Estimated by a model fitted to DFT

* Im-3m V(110) deposited on I41/a BaMoO4(112): ML-estimated r²SCAN+rVV10 (remark: this method failed a lab check: work of separation) W_sep 2.23 J m-2
* R-3m RbDyO2(10-11) deposited on Pnma Sr2Sn(001): ML-estimated r²SCAN+rVV10 W_sep 0.91 J m-2
* P63/mmc Cd(0001) on Pm-3m YB6(110): ML-estimated r²SCAN+rVV10 W_sep 1.31 J m-2
* I4/m Zr5Te4(100) deposited on F-43m AlSb(110): ML-estimated r²SCAN+rVV10 (remark: this method failed a lab check: work of separation) W_sep 0.44 J m-2